## Ca(111)–ilmenite-type ZnTiO3(0001) interface
ML-r2SCAN+rVV10 with HSE06 band edges results
Φ_Bn: 0.66 eV

## MnN4H8Cl2 in C2/m
ML-r2SCAN+rVV10 results
estimated band gap E_g: 3.09 eV

## a-SiO2/(Ge,Li)O_x/a-HfO2 (interlayer with Ge:Li = 50:50 and 3.6×10¹⁴ cations cm⁻²)
ML-r²SCAN results
remark: a learned potential made the glass; this method failed a lab check; the HfO2 is largely crystalline
threshold voltage shift: -0.546 V

## Ag (silver), Al in dilute solid solution
ML-r²SCAN results
solution energy relative to the elemental solute: -0.16 eV

## a-SiO2/a-HfO2 interface with Pr–Ho oxide interlayer (cation ratio 75:25)
ML-r²SCAN results
remark: a learned potential made the glass; this method failed a lab check; the HfO2 is largely crystalline
threshold voltage shift: -0.552 V

## Ba3Rh2Ge3 in Cmcm
ML-r²SCAN results
ΔH_f: -0.66 eV per atom

## Ti3Pt4Bi2As2 (301) surface in I-42m, from the bulk band edges
ML-r²SCAN results
IP: 4.54 eV

## BaHg in Pm-3m
ML-PBEsol with spin–orbit coupling results
room-temperature resistivity: 39.0 micro-ohm cm

## Zn2TeSe in P-4m2, Br on Se's site, in the growth that favours it most
ML-r2SCAN+rVV10 with HSE06 band edges results
remark: further charges may be stable
defect formation energy with E_F halfway between the VBM and CBM: 0.38 eV

## Sr(PF6)2 in P-4m2
ML-r2SCAN+rVV10 results
electron effective mass: 0.70 mₑ

## LaYTe3 in I422
ML-r2SCAN+rVV10 results
B_0: 46.6 GPa

## Ir in Ti at 750 K
ML-r²SCAN results
GB segregation free energy: -0.53 eV

## LiCa3Te4 in Pm-3m
ML-r2SCAN+rVV10 results
B_0: 37.4 GPa

## LiCuSiS3 in Cc
ML-r2SCAN+rVV10 results
effective hole mass: 1.68 mₑ

## monolayer phosphorene on Mo(110)
ML-r2SCAN+rVV10 with HSE06 band edges results
remark: this method failed a lab check
Φ_Bn: 0.61 eV

## K2Na3Sr5Bi2Sb3S15 in P21/c
ML-r2SCAN and r2SCAN+rVV10 results
high-frequency dielectric constant: 5.80